Compound, Space group, Functional, Remark, Result
orthorhombic Cd2ZnSe2S, "Cmc21, #36", ML-r2SCAN meta-GGA, -, mean electron mass 0.136 electron masses
Mg5Ga2 contact on BP(110), -, ML-r2SCAN meta-GGA, -, interface energy 1.22 J/m²
Sc2MgIn, Cmcm, ML-r2SCAN meta-GGA, -, predicted band gap 0.00 eV
InGaAs2 channel with a La2Ba2O5 dielectric, -, ML-r2SCAN with hybrid band edges, a learned potential made the glass; this method failed a lab check, electron barrier 2.16 eV
Pbam Bi2Al4O9(100) on I4/mmm Bi2O2Se(112), -, ML-r2SCAN+rVV10 with HSE06 band edges, -, valence offset (film less substrate) -1.14 eV
orthorhombic Ca2Mg3InGe4BiIr3, "Amm2, #38", ML-r2SCAN meta-GGA, -, bulk modulus 88 GPa
monolayer WS2 on Zr(10-10), -, ML-r2SCAN+rVV10, -, unrelaxed work of separation 2.11 J/m²
Ba2ZrS4(001) with an YB4(001) overlayer, -, ML-r2SCAN+rVV10 with HSE06 band edges, this method failed a lab check, electron barrier -0.61 eV